# ML estimates for known or invented materials (not first-principles results)

With ML-r2SCAN meta-GGA, we obtain for Cs2Np2(PO4)F7 (space group #14) a me* of 36 m0.

With ML-r2SCAN+rVV10, we obtain for Sn (100)/corundum-type Ga2O3 (0001) (remark: this method failed a lab check) a reversible work per unit area to separate the interface into two free surfaces of 0.82 J m-2.

Calculations on ScIn(TaO4)2 (space group #119) (evaluated at temperature T = 300 K) with ML-r2SCAN meta-GGA yield an isotopically pure κph of 3.6 W/mK.

With ML-r2SCAN meta-GGA, we obtain for NbPt6Cu (space group #123) a ħω_p of 4.28 eV.

Calculations on a film of AlOs on a-Al2O3 with ML-r2SCAN meta-GGA (remark: a learned potential made the glass; this method failed a lab check) yield an EWF of 3.93 eV.

Calculations on AlHf2TaO8(21-1) (space group #3) with ML-r2SCAN meta-GGA yield a surface energy per unit area of 1.44 J m-2.

With ML-r2SCAN meta-GGA, we obtain for V2MoNi9 (space group #160) a ħω_p of 2.42 eV.

With ML-r2SCAN on a learned potential's paths, we obtain for Zn interstitial migration in HfTiZn2In (space group #38) (path: the easiest) a barrier height for migration of 0.17 eV.

With ML-r2SCAN meta-GGA, we obtain for Mg2GaAs(001) (space group #111) an electron work function of 3.73 eV.

Calculations on an amorphous SiO2/HfO2 gate stack with 75% Gd–25% Dy oxide dipole layer with ML-r2SCAN meta-GGA (remark: a learned potential made the glass; this method failed a lab check; the HfO2 is largely crystalline) yield a ΔVT of -0.432 V.

With ML-HSE06 with spin–orbit coupling, we obtain for Si0.78125Ge0.21875/Si0.5Ge0.5 on Si0.5Ge0.5(001) (remark: this method failed a lab check) a valence band offset (Si0.78125Ge0.21875 relative to Si0.5Ge0.5) of -0.16 eV.

Calculations on Ti–Si–P glass (16 at.% Ti, 21 at.% Si and 63 at.% P) with ML-r2SCAN meta-GGA (remark: a learned potential made the glass) yield a ρ of 3.50 g cm⁻³.